Machine-learning estimates, not calculations

estimated r²SCAN+rVV10 run on I4/mcm CoSn2(101) deposited on P-1 HfZrO4(101) [baddeleyite (-101)] (remark: this method failed a lab check: work of separation) finished: interfacial work of separation = 0.7 J m⁻²
estimated r²SCAN+rVV10 run on P3_221 SiO2(10-11) deposited on P2/c ZnWO4(010) finished: interfacial work of separation = 1.8 J m⁻²
estimated r²SCAN+rVV10 run on F-43m GaAs(100) deposited on P6_3/mmc CuAlO2(10-10) finished: interfacial work of separation = 0.7 J m⁻²
estimated r²SCAN+rVV10 run on P4/mmm CuAu(110) on R32 Ni3Se2(10-11) finished: interfacial work of separation = 1.6 J m⁻²